compound  symmetry  system  functional  remark  transition level above valence band (0/-1) [eV]
Ca3La6O17  P2/c  magnesium atom occupying a lanthanum lattice site  ML-r2SCAN with HSE06 band edges  further charges may be stable  1.19
cadmium silicon diphosphide  I-42d  arsenic atom occupying a silicon lattice site  ML-DFT-HSE06  further charges may be stable  1.86
manganese diphosphide  P21/c  phosphorus vacancy  ML-r2SCAN with HSE06 band edges  further charges may be stable  0.67
Li3SbO4  P2/c  N on O's site  ML-r2SCAN with HSE06 band edges  further charges may be stable  2.31
CuZn2BS4  I-42m  sulfur vacancy  ML-DD-RSH-CAM  further charges may be stable  2.85
Cs3(SH)S  P21/c  cesium vacancy  ML-DFT-HSE06  further charges may be stable  0.71
EuO2  C2/c  O vacancy  ML-r2SCAN with HSE06 band edges  further charges may be stable  1.76
Al2SnSb3O8F3  Pca21  fluorine antisite on the oxygen site  ML-DD-RSH-CAM  further charges may be stable  4.20
BiAlTe  Cm  bismuth vacancy  ML-DD-RSH-CAM  further charges may be stable  1.04
Ca2HfO4  Pbam  cobalt atom occupying a hafnium lattice site  ML-r2SCAN with HSE06 band edges  further charges may be stable  1.79
ordered Mg0.4Cd0.2Zn0.4Te  I-4m2  lithium atom occupying a magnesium lattice site  ML-DFT-HSE06  further charges may be stable  0.14
ordered GaAs0.5P0.5  P-4m2  carbon atom occupying an arsenic lattice site  ML-DFT-HSE06  further charges may be stable  0.02
KCuS  Pnma  interstitial hydrogen  ML-DFT-HSE06  further charges may be stable  1.75
Ag2GaBS4  I-4  Ni on Ga's site  ML-r2SCAN with HSE06 band edges  further charges may be stable  0.89
stannite copper zinc tin sulphide  -  nitrogen atom occupying a sulfur lattice site  ML-DFT-HSE06  further charges may be stable  0.46
ordered AlSb0.75As0.25  P-43m  carbon atom occupying an arsenic lattice site  ML-r2SCAN+rVV10 with HSE06 band edges  further charges may be stable  0.05